Machine-learning estimates for materials that may not exist (not first-principles results)

Q: What does ML-DD-RSH-CAM give for interstitial Ca in SrCaSi (Pnma) (remark: further charges may be stable)?
A: The charge-state transition level (+/0) referenced to the VBM is 0.8 eV.

Q: What does ML-DFT (r2SCAN) give for Au on the Al site in AlN (aluminium nitride) (P6$_3$mc) (remark: further charges may be stable)?
A: The charge-state transition level (+/0) referenced to the VBM is 1.4 eV.

Q: What does ML-r²SCAN with HSE06 band edges give for Cl on the S site in Cu$_3$VS$_4$ (P$\bar{4}$3m) (remark: further charges may be stable)?
A: The charge-state transition level (+/0) referenced to the VBM is 0.7 eV.

Task: estimate the ML-hybrid DFT (HSE06) result for Zr on the Y site in Ba$_2$Y$_2$O$_5$ (C2/m) (remark: further charges may be stable).
Answer: charge-state transition level (+/0) referenced to the VBM 4.3 eV

Task: estimate the ML-r²SCAN with HSE06 band edges result for a nitrogen-on-bismuth substitution in Ti2Ni2AlBi intermetallic (#122) (remark: further charges may be stable).
Answer: charge-state transition level (+/0) referenced to the VBM 0.3 eV

Task: estimate the ML-r²SCAN+rVV10 with HSE06 band edges result for a S interstitial in MgCd$_4$S$_5$ (I$\bar{4}$m2) (remark: further charges may be stable).
Answer: charge-state transition level (+/0) referenced to the VBM 0.6 eV

Task: estimate the ML-r²SCAN with HSE06 band edges result for Sn on the Ge site in Ge$_7$Si$_{25}$ (P1) (remark: further charges may be stable).
Answer: charge-state transition level (+/0) referenced to the VBM 0.0 eV

Task: estimate the ML-hybrid DFT (HSE06) result for Co on the Ga site in Ba$_2$GaSbO$_6$ (I4/m) (remark: further charges may be stable).
Answer: charge-state transition level (+/0) referenced to the VBM 0.4 eV

Q: What does ML-hybrid DFT (HSE06) give for Ge on S's site in CdS (F-43m) (remark: further charges may be stable)?
A: The charge-state transition level (+/0) referenced to the VBM is 1.1 eV.

Q: What does ML-hybrid DFT (HSE06) give for Si on the Ga site in InGaP$_2$ (P$\bar{4}$m2) (remark: further charges may be stable)?
A: The charge-state transition level (+/0) referenced to the VBM is 1.8 eV.

Q: What does ML-r²SCAN with HSE06 band edges give for Ta on the Hf site in Sr$_6$HfO$_8$ (Fm$\bar{3}$m) (remark: further charges may be stable)?
A: The charge-state transition level (+/0) referenced to the VBM is 4.7 eV.

Q: What does ML-hybrid DFT (HSE06) give for Cr on the Ti site in Sr$_2$Ti$_4$SnO$_9$F$_6$ (C2/m) (remark: further charges may be stable)?
A: The charge-state transition level (+/0) referenced to the VBM is 1.4 eV.